Values estimated by a neural network for materials that may not exist (not first-principles results)

[ML-HSE06] Be11Ce2Ni6 [R-3m, rhombohedral]: predicted band gap Eg = 0.00 eV
[ML-HSE06] Ba6Br2IN3 [P-3m1, trigonal]: predicted band gap Eg = 1.90 eV
[ML-evGW0] ReTi2N4 [R3m]: predicted band gap Eg = 0.35 eV
[ML-GW (G0W0@r²SCAN)] Gd10Tl8Au12O45 [P212121]: predicted band gap Eg = 2.31 eV
[ML-HSE06 with spin-orbit coupling] Ba9K5Na13O18 [P31m, trigonal]: predicted band gap Eg = 3.61 eV
[ML-HSE06] C14H24IrNaN8 [I4/m, tetragonal]: predicted band gap Eg = 5.06 eV
[ML-HSE06] Br4KNi [P2/m, monoclinic]: predicted band gap Eg = 0.11 eV
[ML-HSE06] Cu2MgO3SeSi [Pmn21, orthorhombic]: predicted band gap Eg = 2.19 eV
[ML-HSEsol] Al31AuO48 [R3, rhombohedral]: predicted band gap Eg = 2.61 eV
[ML-HSE06] potassium hexafluoroprotactinate(V) [R-3, rhombohedral]: predicted band gap Eg = 6.92 eV
[ML-HSE06] Ca4Te4Ti3Nb4O24 [Cm]: predicted band gap Eg = 1.58 eV
[ML-PBE0] AsCaO4Rb [I-42d, tetragonal]: predicted band gap Eg = 6.62 eV
[ML-DD-RSH-CAM with spin-orbit coupling] Na2S3Si [P21/c, monoclinic]: predicted band gap Eg = 5.53 eV
[ML-HSE06] AsNdOV [P4/nmm, tetragonal] (remark: 4f levels left out): predicted band gap Eg = 0.00 eV
[ML-HSE06+D3] In3Nd9O48Sc20 [I4/mcm, tetragonal] (remark: 4f levels left out): predicted band gap Eg = 4.98 eV
[ML-HSE06] BaNa6Fe2SnSb2S12 [Imm2]: predicted band gap Eg = 2.08 eV
[ML-HSE06] Ag5AuSe4 [C2/m, monoclinic]: predicted band gap Eg = 0.00 eV
[ML-HSE06] C13H19NO4 [P21, monoclinic]: predicted band gap Eg = 5.23 eV
[ML-HSE06] NiS4Y2 [Fd-3m, cubic]: predicted band gap Eg = 1.45 eV
[ML-HSE06] Ba4CaCu2F28In4 [C2, monoclinic]: predicted band gap Eg = 3.16 eV
[ML-HSE06] Hf11NiO24 [P1, triclinic]: predicted band gap Eg = 2.21 eV
[ML-HSE06] C8H8Cl2O4S [P-1]: predicted band gap Eg = 4.44 eV
[ML-HSE06] Cu3Fe6O8Se4 [I41/amd, tetragonal]: predicted band gap Eg = 0.06 eV
[ML-HSE06+D3] Cl6F8H8N2O20ThW6 [P-1, triclinic]: predicted band gap Eg = 2.67 eV
[ML-HSE06] Cu3NS4 [I-42m, tetragonal]: predicted band gap Eg = 0.00 eV
[ML-HSE06] H4O2Si4 [P-1, triclinic]: predicted band gap Eg = 2.98 eV
[ML-HSE06] SrMgCr10S20 [P-6m2]: predicted band gap Eg = 0.00 eV
[ML-HSE06] Na2Co2B12O21 [C2/c]: predicted band gap Eg = 5.02 eV
[ML-HSE06] lithium chloride monoammoniate [Cmc21, orthorhombic]: predicted band gap Eg = 6.64 eV
[ML-DD-r²SCANH with spin-orbit coupling] Au2O4Sr [I41/a, tetragonal]: predicted band gap Eg = 3.62 eV
[ML-HSE06] Al2Ca5Po2 [Cmce, orthorhombic]: predicted band gap Eg = 0.08 eV
[ML-HSE06] CuInMgTe3 [Cm, monoclinic]: predicted band gap Eg = 1.38 eV